Output of a DFT surrogate for possibly hypothetical materials (not first-principles results)

ML-HSE06+SOC predicts that the GaAs/Al0.0625Ga0.9375As0.1875Sb0.8125 heterojunction on GaAs(001) (remark: this method failed a lab check) has a CBO (second layer − the first layer) of 0.20 eV. ML-DFT (r2SCAN) predicts that Si2Ag12SnBi3 (No. 99) has a shear modulus of elasticity of 19.8 GPa. an ML model of the study of a defect (r2SCAN, against HSE06's band edges) predicts that Be_{Ga} in Sr2Ga2O5 (No. 46) (remark: further charges may be stable) has a defect formation enthalpy at mid-gap E_F under the growth conditions most favourable to the defect of 0.26 eV. ML-DFT (r2SCAN) predicts that AgGa4 (No. 160) has a ρ(300 K) of 13.2 μΩ cm. an ML model of the study of adsorption in HSE06 (starting from r2SCAN's structures) gives the c-boron nitride (110) surface an E_ads(O) from HSE06 of 1.19 eV. ML-DFT (r2SCAN) predicts that MgSc (P63/mmc) has a ρ(300 K) of 40.3 μΩ cm. ML-DFT (r2SCAN) predicts that Ba3Ni on top of a-ZrO2, interfacial oxygen 7 nm⁻² (remark: a learned potential made the glass) has an unrelaxed W_sep of 2.95 J/m². ML-RPBE gives the (201) surface of Mo2CrSi2 (P4/mbm) an O adsorption energy (RPBE) of -0.96 eV.